crystal	symmetry	system	functional	result
NbNiPd2	C2/c	-	ML-r2SCAN meta-GGA	worst-axis ρ0λ 19.8 ×10⁻¹⁶ Ω m²
C4GaGe3Mn8Y4	P63mc	-	ML-r2SCAN meta-GGA	Pugh ratio (K/G) 1.32
Al6PtGa5	Cmmm	-	ML-r2SCAN meta-GGA	visible light transmittance of a 10 nm film 10.6 %
BaDy3Ag	P21/m	-	ML-r2SCAN meta-GGA	imaginary part of the dielectric constant due to interband transitions at 1 eV 32.5
CsHfNaO3	Cmcm	neutral vacancy on the O sublattice (V_{O}), in the oxygen-rich limit	ML-r2SCAN meta-GGA	change in total magnetization 0.01 Bohr magnetons
Ba3S5Si	Pnma	C replacing S (C_{S})	ML-r²SCAN+rVV10, against HSE06's band edges	deepest defect energy level (above the VBM or below the CBM, whichever is closer) 1.59 eV
Ti5NiIr4	P4/mmm	-	ML-r2SCAN meta-GGA	minimum unscreened ħω_p over polarizations 3.64 eV
CsAlF4	R32	-	ML-r2SCAN meta-GGA	specific heat at constant volume at 298 K 0.518 J/(g K)
barium hexafluorotitanate (01-12) deposited on scandium tantalate (010)	-	-	ML-r²SCAN+rVV10	interface dipole Δ -0.39 eV
Ag2K2NpTe4	C2/m	-	ML-r2SCAN meta-GGA	Eb (hole polaron) 27.1 meV
Cl2F4KPb	P42/mcm	-	ML-r2SCAN meta-GGA	predicted band gap with SOC 0.53 eV
IrMg8O24Pt7	Immm	-	ML-r2SCAN meta-GGA	effective electron mass in the c direction 9.3 m₀
MgVZn6	P4/mmm	-	ML-r2SCAN meta-GGA	total DOS at the Fermi energy calculated with SOC 0.328 per eV per atom
AsCoFMn	P4mm	-	ML-r²SCAN+rVV10	ρ_calc 6.36 g/cm³
MnPt3Al2	Cmmm	-	ML-r2SCAN meta-GGA	bulk modulus (K) 195 GPa
AgPdV2	Cmmm	-	ML-r2SCAN meta-GGA	optical reflectivity R at 450 nm 57.2 %
Co5GeLaZn	P3m1	-	ML-r2SCAN meta-GGA	product of resistivity and electron mean free path along the most favourable axis 14.5 ×10⁻¹⁶ Ω m²
Ni7Zr	Fm-3m	-	ML-r2SCAN meta-GGA	visible light transmittance of a 10 nm film 19.2 %
Ga2N4SnZn	Pc	-	ML-r²SCAN shifted to the HSE06 gap	predicted absorption onset relative to the band gap 0.027 eV
HgLaO2	R-3m	-	ML-HSEsol	ρ_calc 7.64 g/cm³
AuMoSn2V7	C2/m	-	ML-r2SCAN meta-GGA	worst-axis ρ0λ 39.1 ×10⁻¹⁶ Ω m²
Hf4Mn2SbAs	Pm	-	ML-r2SCAN meta-GGA	optical reflectivity R at 633 nm 49.8 %
Gd2TeO6	P212121	-	ML-r²SCAN and HSE06	maximum piezoelectric strain constant in shear 5.3 pC/N
Cl6InPbTl	P312	-	ML-r²SCAN+rVV10 shifted to the HSE06 gap	Abbe number 23.0